Properties predicted by machine learning for possibly hypothetical materials (not first-principles results):

We ran ML-r²SCAN+rVV10 with HSE06 band edges on cubic zinc gallate (100) with a cubic Pd<sub>3</sub>Sn (100) overlayer (remark: this method failed a lab check) and found that its n-type Schottky barrier height is 1.00 eV.

When Co with Sn in solid solution (500 K) is calculated with ML-r2SCAN, the intergranular segregation free energy is -0.65 eV.

We ran an ML model of a dielectric-dependent hybrid with spin–orbit coupling on the CaHf<sub>x</sub>Sn<sub>1−x</sub>O<sub>3</sub> (x = 0.75)/Sr<sub>x</sub>Pb<sub>1−x</sub>TiO<sub>3</sub> (x = 0.5) heterojunction, strained to Sr<sub>0.5</sub>Ca<sub>0.5</sub>HfO<sub>3</sub> (001) (remark: this method failed a lab check) and found that its valence band offset of the first layer with respect to the second layer is -1.55 eV.

We ran ML-r²SCAN+rVV10 on trigonal EuCd<sub>2</sub>I<sub>6</sub> (space group P-31m) and found that its m<sub>h</sub>* is 22.6 m_e.

When orthorhombic CrSe<sub>3</sub> (100) (space group Ama2) (from the bulk band edges) is calculated with ML-r²SCAN+rVV10, the ionization potential (IP) is 5.22 eV.

We ran ML-r²SCAN+rVV10 with HSE06 band edges on monolayer SnO on Pt(111) (remark: this method failed a lab check) and found that its n-type Schottky barrier height is 1.79 eV.

When a fcc palladium (111)/tetragonal copper cadmium germanium selenide (001) stack, lattice match 2 is calculated with ML-r²SCAN+rVV10 (remark: this method failed a lab check), the work of separation W<sub>sep</sub> is 1.66 J m-2.

When the ZnS<sub>0.1875</sub>Se<sub>0.25</sub>Te<sub>0.5625</sub>/In<sub>x</sub>Al<sub>1−x</sub>As (x = 0.5625) heterojunction, strained to InP (001) is calculated with ML-HSE06 with spin–orbit coupling (remark: this method failed a lab check), the conduction band offset of the second layer with respect to the first layer is -0.49 eV.

We ran ML-r²SCAN+rVV10 on monolayer PdSe2 on Mg(10-10) and found that its rigid work of separation is 2.61 J m-2.

We ran ML-r2SCAN on hexagonal Sc<sub>2</sub>Si (space group P6<sub>2</sub>22) and found that its bulk modulus B<sub>0</sub> is 84 GPa.

When FeScTaO5 (space group P4/nmm) is calculated with ML-r²SCAN+U+rVV10, the bulk modulus B<sub>0</sub> is 155 GPa.

When In0.0625Al0.5625Ga0.375N/Al0.5Ga0.5N on GaN(0001) is calculated with ML-HSE06 with spin–orbit coupling (remark: this method failed a lab check), the conduction band offset of the second layer with respect to the first layer is 0.13 eV.

We ran ML-r²SCAN+U on LiFe5BiCl16 (space group C2/m) and found that its m<sub>h</sub>* is 25.2 m_e.

When Li substituting for Cd (LiCd) in tetragonal CdSb<sub>2</sub>O<sub>4</sub> (space group P4<sub>2</sub>/mbc) is calculated with ML-r²SCAN with HSE06 band edges (remark: further charges may be stable), the E(0/-) - E<sub>VBM</sub> is 0.75 eV.

We ran ML-r2SCAN on cubic Au<sub>3</sub>In<sub>2</sub>Te<sub>2</sub> (space group I2<sub>1</sub>3) and found that its electrical resistivity at 300 K is 49 μΩ cm.

When orthorhombic K<sub>2</sub>LiAlP<sub>2</sub> (130) (space group Ibam) (from the bulk band edges) is calculated with ML-r²SCAN+rVV10, the ionization potential (IP) is 3.27 eV.